Machine-learning estimates, not calculations

Calculations on Fm-3m LaH2(110) on P63/mmc InGaO3(11-20) with ML-predicted r²SCAN+rVV10 (remark: this method failed a lab check: work of separation) yield an ideal work of separation of 2.4 J m-2. Calculations on P63/mmc Nb2AlC(0001) on F-43m GaAs(111)A with ML-predicted r²SCAN+rVV10 (remark: this method failed a lab check: work of separation) yield an ideal work of separation of 2.9 J m-2. With ML-predicted r²SCAN+rVV10, we obtain for a bcc tungsten(100)/hexagonal magnesium(101̄0) junction an ideal work of separation of 3.2 J m-2. With ML-predicted r²SCAN+rVV10, we obtain for P63/mmc MoS2(0001) on Fddd Sc2Te3(001) an ideal work of separation of 0.3 J m-2. Calculations on molybdenum disilicide (110) covered by hafnium(0001) with ML-predicted r²SCAN+rVV10 (remark: this method has passed no lab check, and failed one on pairs that react) yield an ideal work of separation of 4.3 J m-2. With ML-predicted r²SCAN+rVV10, we obtain for an orthorhombic copper monotelluride (001)/orthorhombic Bi₂TeO₆(110) junction (remark: this method failed a lab check: work of separation) an ideal work of separation of 0.3 J m-2. With ML-predicted r²SCAN+rVV10, we obtain for yttrium diboride (101̄1) covered by sodium(110) (remark: this method has passed no lab check, and failed one on pairs that react) an ideal work of separation of 1 J m-2. With ML-predicted r²SCAN+rVV10, we obtain for a rock-salt erbium arsenide (100)/orthorhombic calcium zirconate (010) junction (remark: this method failed a lab check: work of separation) an ideal work of separation of 1.8 J m-2. With ML-predicted r²SCAN+rVV10, we obtain for a cubic ytterbium(111)/rhombohedral yttrium oxyfluoride (011̄2) junction (remark: this method failed a lab check: work of separation) an ideal work of separation of 1.2 J m-2. Calculations on a fcc platinum(111)/trigonal hafnium diselenide (0001) junction with ML-predicted r²SCAN+rVV10 (remark: this method failed a lab check: work of separation) yield an ideal work of separation of 1 J m-2. Calculations on Pm-3m FeCo(110) on P4/mbm YB4(100) with ML-predicted r²SCAN+rVV10 yield an ideal work of separation of 2.6 J m-2. With ML-predicted r²SCAN+rVV10, we obtain for a hexagonal Hf₃Al₃C₅(0001)/fcc platinum(110) junction an ideal work of separation of 4.9 J m-2. Calculations on Fm-3m Pt(111) on Pm-3m TbZn(100) with ML-predicted r²SCAN+rVV10 yield an ideal work of separation of 5.1 J m-2. With ML-predicted r²SCAN+rVV10, we obtain for a hcp osmium(0001)/MAX-phase V₂GaC(0001) junction an ideal work of separation of 6.4 J m-2. With ML-predicted r²SCAN+rVV10, we obtain for a tetragonal yttrium phosphate (100)/orthorhombic As₂SO₆(001) junction an ideal work of separation of 0.5 J m-2. With ML-predicted r²SCAN+rVV10, we obtain for an orthorhombic hafnium disilicide (001)/hexagonal titanium(101̄0) junction an ideal work of separation of 4.1 J m-2. With ML-predicted r²SCAN+rVV10, we obtain for a cubic potassium oxide (111)/orthorhombic antimony selenide (100) junction an ideal work of separation of 0.3 J m-2. Calculations on a tetragonal zinc fluoride (100)/tetragonal InGaSb₂(001) [zincblende (100)] junction with ML-predicted r²SCAN+rVV10 yield an ideal work of separation of 0.5 J m-2. With ML-predicted r²SCAN+rVV10, we obtain for a hexagonal manganese bismuth (101̄0)/rhombohedral copper indium oxide (011̄2) junction (remark: this method failed a lab check: work of separation) an ideal work of separation of 1.1 J m-2. Calculations on a cubic strontium oxide (100)/tetragonal thallium tetrafluoroaluminate (001) junction with ML-predicted r²SCAN+rVV10 yield an ideal work of separation of 0.4 J m-2. Calculations on a tantalum nitride (112̄0) (P6̄2m)/β-Mo₂N(001) junction with ML-predicted r²SCAN+rVV10 yield an ideal work of separation of 3.8 J m-2. Calculations on a cubic TaIr₃(111)/orthorhombic dicobalt silicide (001) junction with ML-predicted r²SCAN+rVV10 yield an ideal work of separation of 4.8 J m-2. With ML-predicted r²SCAN+rVV10, we obtain for a B2 TiTc(110)/C15 NdPt₂(110) junction an ideal work of separation of 3.9 J m-2. With ML-predicted r²SCAN+rVV10, we obtain for a cubic lithium chloride (100)/cubic gallium antimonide (110) junction an ideal work of separation of 0.2 J m-2. With ML-predicted r²SCAN+rVV10, we obtain for cadmium fluoride (110) covered by nickel monoaluminide (110) (remark: this method failed a lab check: a work of adhesion's change between two substrates) an ideal work of separation of 1.4 J m-2. Calculations on a rhombohedral Ca₂AsI(101̄4)/cubic sodium fluoride (100) junction with ML-predicted r²SCAN+rVV10 yield an ideal work of separation of 0.5 J m-2. With ML-predicted r²SCAN+rVV10, we obtain for P63/mmc PtSb(10-11) on P63/mmc PdTe(10-11) an ideal work of separation of 1.8 J m-2. With ML-predicted r²SCAN+rVV10, we obtain for Pnma SrZrO3(001) on R-3 Ba2BiSbO6(11-20) an ideal work of separation of 2.3 J m-2. Calculations on a hexagonal Ti₂GaC(101̄0)/bcc molybdenum(100) junction with ML-predicted r²SCAN+rVV10 yield an ideal work of separation of 2.9 J m-2. With ML-predicted r²SCAN+rVV10, we obtain for a hexagonal tantalum diboride (101̄2)/trigonal IrGe₄(101̄0) junction an ideal work of separation of 3.2 J m-2. Calculations on a Cu3Au-type PaIr₃(100)/hexagonal vanadium diboride (101̄2) junction with ML-predicted r²SCAN+rVV10 yield an ideal work of separation of 5.5 J m-2. Calculations on baddeleyite-structured zirconia(111) covered by cerium(001) with ML-predicted r²SCAN+rVV10 (remark: this method failed a lab check: a work of adhesion's change between two substrates) yield an ideal work of separation of 1.8 J m-2.